{"formula": "AgCuGa2O4", "sg": "P-6m2", "case": "Mg on Cu's site", "xc": "ML-r2SCAN with HSE06 band edges", "remark": "further charges may be stable", "transition level above valence band (+1/0) [eV]": 1.6}
{"formula": "MnP4", "sg": "P-1", "case": "H in an interstitial position (H_i)", "xc": "ML-r2SCAN with HSE06 band edges", "remark": "further charges may be stable", "transition level above valence band (+1/0) [eV]": 0.9}